Values estimated by a neural network for materials that may not exist (not first-principles results)

| compound | method | n-type SBH [eV] |
|---|---|---|
| Al(111) in contact with Li3PO4(010) | ML-r²SCAN+rVV10 with HSE06 band edges | 3.48 |
| CuAu(101) in contact with rutile-type GeO2(100) | ML-r²SCAN+rVV10 with HSE06 band edges | -0.24 |
| Cu(001) in contact with BeO(10−10) | ML-r²SCAN+rVV10 with HSE06 band edges | 5.17 |
| CuZn(110) in contact with quartz-type GeO2(0001) | ML-r²SCAN+rVV10 with HSE06 band edges | 0.50 |
| TiN(001) in contact with SrF2(111) | ML-r²SCAN+rVV10 with HSE06 band edges | 1.77 |
| Al(111) in contact with K-terminated KMgF3(001) | ML-r²SCAN+rVV10 with HSE06 band edges | 3.66 |
| Hf(0001) in contact with WO3(010) | ML-r²SCAN+rVV10 with HSE06 band edges | -0.08 |
| Tl(0001) on SrF2(111) (fluorite structure) | ML-r²SCAN+rVV10 with HSE06 band edges | 3.02 |